Estimated by a model fitted to DFT

According to ML-predicted DFT-r2SCAN, Mo migration by the interstitial mechanism in WSe2 (space group P63/mmc) (bulk 2H, charge +1) has a migration barrier of 1.43 eV. At the estimated DFT-r2SCAN level, Br interstitial migration in zinc-blende AlAs (space group F-43m) (q = +3) shows a migration barrier of 1.71 eV. According to ML-DFT-HSE06, the Ag–As complex (Ag_C–As_C) in C (space group Fd-3m) (remark: shallow levels aren't counted) has a transition level below conduction band (+1/0) of 4.82 eV. According to ML-predicted DFT-HSE06, B on Si's site next to interstitial F in 4H-SiC (space group P63mc) has a binding energy (positive if they attract) (between neutral defects) of 3.51 eV. At the estimated DFT-HSE06 level, Lu on Hf's site next to interstitial Hf in monoclinic HfO2 (space group P21/c) shows a binding energy (positive if they attract) (between neutral defects) of 4.92 eV. According to surrogate DFT-HSE06, the P–Si complex (P_Te–Si_Te) in zinc-blende CdTe (space group F-43m) (remark: shallow levels aren't counted) has a transition level above valence band (-1/-3) of 1.06 eV. At the ML-DFT-HSE06 level, the C–Fe complex (C_N–Fe_i) in beta-Si3N4 (space group P6_3/m) shows a binding energy (positive if they attract) (between neutral defects) of 2.49 eV. According to estimated DFT-HSE06, the In–Li complex (In_Sn–Li_Sn) in rutile SnO2 (remark: shallow levels aren't counted) has a transition level below conduction band (0/-1) of 1.78 eV. At the surrogate DFT-HSE06 level, Li on a lattice site complexed with vanadium at an interstitial site in diamond cubic Si shows a binding energy (positive if they attract) (Li_Si(0) + vanadium_i(+2) → Li_Si–vanadium_i(+2)) of 1.75 eV. According to estimated DFT-HSE06, Al on Ga's site next to C on Ga's site in zinc-blende GaAs (space group F-43m) has a binding energy (positive if they attract) (between neutral defects) of 0.05 eV. According to estimated DFT-HSE06, the Be–Ni complex (Be_Zr–Ni_i) in m-ZrO2 has a binding energy (positive if they attract) (Be_Zr(-2) + Ni_i(0) → Be_Zr–Ni_i(-2)) of 1.27 eV. According to ML-predicted DFT-r2SCAN, Ca migration by the vacancy mechanism in Pt (space group Fm-3m) (fcc, on Pt's site, paired with a vacancy of Pt) has a migration barrier of 1.62 eV. At the ML-estimated DFT-r2SCAN level, N interstitial migration in wurtzite ZnO (space group P6_3mc) (q = 0) shows a migration barrier of 1.64 eV. At the ML-estimated DFT-HSE06 level, the C–Ni complex (C_i–Ni_i) in wurtzite AlN (space group P6_3mc) shows a binding energy (positive if they attract) (between neutral defects) of 1.32 eV. At the ML-DFT-HSE06 level, As on Ge's site next to S on O's site in α-quartz GeO2 (space group P3121) (remark: shallow levels aren't counted) shows a transition level above valence band (+1/-1) of 4.17 eV. At the surrogate DFT-HSE06 level, the Ge–Li complex (Ge_Al–Li_Al) in sapphire (Al2O3) shows a binding energy (positive if they attract) (between neutral defects) of 5.53 eV. At the estimated DFT-HSE06 level, Na on Ge's site next to Y on Ge's site in diamond-cubic Ge (space group Fd-3m) (remark: shallow levels aren't counted) shows a transition level above valence band (0/-1) of 0.27 eV. At the surrogate DFT-HSE06 level, the Ga–Hf complex (Ga_O–Hf_Si) in zircon (ZrSiO4) (remark: shallow levels aren't counted) shows a transition level above valence band (0/-1) of 3.79 eV. At the ML-predicted DFT-HSE06 level, the Cl–N complex (Cl_O–N_i) in C-type Y2O3 shows a binding energy (positive if they attract) (Cl_O(+1) + N_i(-1) → Cl_O–N_i(0)) of 0.6 eV. According to ML-estimated DFT-HSE06, the Be–Sb complex (Be_Ga–Sb_Ga) in beta-Ga2O3 (space group C2/m) (remark: shallow levels aren't counted) has a transition level above valence band (+2/+1) of 0.41 eV. At the ML-predicted DFT-HSE06 level, the La–P complex (La_Ga–P_Ga) in alpha-GaN shows a binding energy (positive if they attract) (between neutral defects) of 0.67 eV. At the ML-predicted DFT-r2SCAN level, Zr migration by the vacancy mechanism in BAs (space group F-43m) (zinc-blende, on B's site, paired with a vacancy of B, charge -4) shows a migration barrier of 3.77 eV. At the ML-predicted DFT-HSE06 level, Ga on Zr's site next to La on Hf's site in HfZrO4 (space group Pc) (an ordered alloy) shows a binding energy (positive if they attract) (Ga_Zr(-1) + La_Hf(-1) → Ga_Zr–La_Hf(-2)) of 0.13 eV. At the estimated DFT-HSE06 level, the F–S complex (F_O–S_N) in sinoite (Si2N2O) (remark: shallow levels aren't counted) shows a transition level above valence band (0/-2) of 5.63 eV.